Estimated by a model fitted to DFT

Task: estimate the ML-HSE06 result for Ba in place of one Hf atom paired with La on the Hf site in monoclinic HfO2 (P21/c) (remark: shallow levels aren't counted).
Answer: depth of the +1/0 level below the CBM 5.21 eV

Task: estimate the ML-predicted HSE06 result for the Al_C-B_C complex in 3C-SiC (remark: shallow levels aren't counted).
Answer: +1/0 thermodynamic level (from VBM) 0.82 eV

Task: estimate the ML-HSE06 result for F on N's site next to Ge on B's site in bulk hexagonal BN.
Answer: complex binding energy, F_N(0) + Ge_B(0) → F_N–Ge_B(0) 3.36 eV

Task: estimate the estimated HSE06 result for interstitial Mn next to interstitial N in silicon.
Answer: pair binding energy (Mn_i(+1) + N_i(0) → Mn_i–N_i(+1)) 2.12 eV

Task: estimate the estimated HSE06 result for the S_O-V_Ge complex in hexagonal GeO2 (remark: shallow levels aren't counted).
Answer: +1/0 level, VBM-referenced 2.85 eV

Q: What does ML-predicted HSE06 give for an Al atom occupying a Cd site next to Cl replacing a Te atom in zinc-blende CdTe?
A: The binding energy of the pair in charge state +2 is -0.28 eV.

Q: What does ML-HSE06 give for a single F atom replacing N next to a single Hf atom replacing Ga in wurtzite GaN (P63mc)?
A: The binding energy associated with F_N(+2) + Hf_Ga(+1) → F_N–Hf_Ga(+3) is -1.07 eV.

Q: What does ML-estimated HSE06 give for the H_i defect and one F atom in place of a host Ge atom on neighbouring sites in diamond-cubic Ge (Fd-3m) (remark: shallow levels aren't counted)?
A: The transition level above valence band (+2/0) is 0.3 eV.

Task: estimate the ML-estimated HSE06 result for the first-neighbour pair formed by Mn substituting for In and a single In vacancy in bixbyite In2O3 (Ia-3).
Answer: binding energy at E_F = the conduction band's bottom 0.32 eV

Task: estimate the ML-predicted HSE06 result for the nearest-neighbour configuration of substitutional As on the Ga site and the La-on-Ga substitution in zinc-blende GaAs (F-43m).
Answer: binding energy evaluated at the valence band's top 0.2 eV

Q: What does surrogate r2SCAN give for the C_O-V_O pair with charge +2 in ZrO2 (P42/nmc) (tetragonal)?
A: The energy barrier for diffusion (excluding formation) is 1.42 eV.

Q: What does estimated HSE06 give for Na substituting for Zr paired with an extra, interstitial Cu atom in HfZrO4 (Pc) (an ordered alloy) (remark: shallow levels aren't counted)?
A: The +2/+1 thermodynamic level (from VBM) is 0.78 eV.